# Output of a DFT surrogate for known or invented materials

ML-r2SCAN+rVV10 run on a-S-Ge-In (32 at.% Ge and 15 at.% In, balance S) (remark: a learned potential made the glass) finished: density = 3.97 g/cc
ML-r2SCAN+rVV10 run on amorphous Ga7Si72S21 (remark: a learned potential made the glass) finished: density = 3.01 g/cc
ML-r2SCAN+rVV10 run on amorphous Mg65La21In14 oxide (remark: a learned potential made the glass) finished: density = 4.60 g/cc
ML-DFT (r2SCAN) run on amorphous P36Fe43B21 (remark: a learned potential made the glass) finished: density = 5.61 g/cc
ML-r2SCAN+rVV10 run on amorphous Hf96Lu4 oxynitride with 48% N (remark: a learned potential made the glass) finished: density = 10.10 g/cc
ML-r2SCAN+rVV10 run on a-Si-Zr-O (cation ratio Si:Zr = 72:28) (remark: a learned potential made the glass) finished: density = 2.98 g/cc
ML-DFT (r2SCAN) run on Ti-Nb-Sn-Zn metallic glass (11 at.% Nb, 8 at.% Sn and 4 at.% Zn, balance Ti) (remark: a learned potential made the glass) finished: density = 5.42 g/cc
ML-r2SCAN+rVV10 run on a-Se-Sc-Te (29 at.% Sc and 29 at.% Te, balance Se) (remark: a learned potential made the glass) finished: density = 4.76 g/cc